Machine-learning estimates, not calculations

{"formula": "monoclinic hafnium(IV) oxide", "case": "Si(Hf)–Ni(i)", "xc": "ML-estimated HSE06", "complex binding energy (positive means attraction) for neutral pair from neutral constituents [eV]": 1.39}
{"formula": "4H-carborundum", "case": "Au(Si)–B(C)", "xc": "surrogate HSE06", "complex binding energy (positive means attraction) for (Au(Si)-B(C))[-1] formed from Au(Si)[0] + B(C)[-1] [eV]": 1.24}
{"formula": "c-elemental silicon", "case": "Cu(i)–Na(i)", "xc": "ML-estimated HSE06", "complex binding energy (positive means attraction) for (Cu(i)-Na(i))[+1] formed from Cu(i)[0] + Na(i)[+1] [eV]": 0.18}